| compound | symmetry | theory | electrical resistivity at 300 K [μΩ·cm] |
|---|---|---|---|
| Nd₂Te | I4/mmm | ML-r²SCAN | 41.5 |
| IrLaGe | P2₁3 | ML-PBEsol with spin–orbit coupling | 86 |
| AuIr₂Zn₄Ti₈ | Cmce | ML-r²SCAN | 97 |
| Ta6Tl12In3Ga2Bi9 | P-6m2 | ML-r²SCAN | 113 |
| InTi₂B₂ | P-6m2 | ML-GGA-PBEsol | 12.6 |
| SnRuPr | P-42m | ML-r²SCAN | 103 |
| Pd₅Ni₂Y₃La₁₇ | C2/m | ML-r²SCAN | 229 |
| Rh₆Pd₅Ir₉Ga₂₀ | C2 | ML-r²SCAN | 29.2 |
| TiBi | P4/nmm | ML-r²SCAN | 34.8 |
| Zr2Al | I4/mmm | ML-r²SCAN | 37.5 |
| Cu₂CeSi₂ | P3m1 | ML-r²SCAN | 33.1 |
| TaTiTbN₄ | Cmc2₁ | ML-r²SCAN | 72 |